1. Zr2SnGe2Te (space group Cmcm, No. 63): ML-r2SCAN meta-GGA formation energy -0.70 eV/atom
2. zinc copper mercury fluoride Zn4Cu3HgF16 (space group C2/m, No. 12): ML-r2SCAN meta-GGA formation energy -2.15 eV/atom
3. sodium silver bismuth arsenide Na4Ag2BiAs (space group Amm2, No. 38): ML-r2SCAN meta-GGA mean electron effective mass 0.242 m_e
4. lithium uranium fluoride Li3UF6 (space group P2_1/m, No. 11): ML-r2SCAN+U hole mass 32 m_e
5. cobalt nickel boride Co5Ni4B (space group P4/m, No. 83), (101) slab: ML-r2SCAN meta-GGA surface energy 2.44 J/m2
6. P4/nmm HfSiS(001) on Pnma SnS(100): ML-r2SCAN+rVV10 with HSE06 band edges (remark: this method failed a lab check) electron barrier 1.04 eV
7. a-Si0.47Ti0.33Mg0.2O1.8: ML-r2SCAN meta-GGA (remark: a learned potential made the glass) formation energy -2.97 eV/atom
8. amorphous Sr52Al28La20 oxide: ML-r2SCAN+rVV10 (remark: a learned potential made the glass) formation energy -3.28 eV/atom
9. interface of KTa0.5Nb0.5O3 with LaYO3 (substrate: Ba0.5Sr0.5Zr0.5Ti0.5O3(001)): an ML model of a dielectric-dependent hybrid+SOC (remark: this method failed a lab check) electron barrier from the first layer into the second 3.50 eV
10. a-Ta0.55Lu0.28Al0.17O2.05: ML-r2SCAN with HSE06's shift (remark: a learned potential made the glass; this method failed a lab check) predicted Tauc gap 4.87 eV
11. sodium barium cadmium phosphide Na2Ba4Cd3P6 (space group I4mm, No. 107): ML-DD-r2SCANH with spin-orbit coupling predicted band gap 1.03 eV
12. amorphous Ti51La38Lu11 oxide: ML-r2SCAN+rVV10 (remark: a learned potential made the glass) formation energy -3.60 eV/atom